Within ML-DFT-HSE06, N on O's site in KBaYSi2O7 (P21/c) (remark: further charges may be stable) is found to have a trap level E$_t$ − E$_v$ (0/1-) of 2.54 eV.